Properties predicted by machine learning for real and hypothetical materials (not simulated directly)

- SrYCo4 [F-43m]: ML-r2SCAN density of electronic states at ε_F 1.06 per eV per atom
- YCr9Cl2O10F5 [P4/mmm]: ML-r2SCAN+U effective hole mass parallel to the ab plane 3.8 m_e
- yttrium vanadate [P2/c]: ML-r2SCAN shifted to the HSE06 gap maximum theoretical PV efficiency for a 0.5-micrometer-thick absorber (direct absorption only) 0.2 %
- MgRh3P2 [P4/mmm]: ML-r2SCAN elastic stiffness constant C12 149 GPa
- iron-niobium-boron glass (42 at.% Fe, 3 at.% Nb and 55 at.% B): ML-r2SCAN (remark: a learned potential made the glass) average CN 10.8
- Al3GaN [Pm-3m]: ML-r2SCAN density of electronic states at ε_F 0.314 per eV per atom
- SmPd2Sn [Fm-3m]: ML-r2SCAN interband contribution to ε_2 at 1.5 eV 20.2
- Hf5O2B [P4mm]: ML-r2SCAN atomisation energy per atom 7.03 eV/atom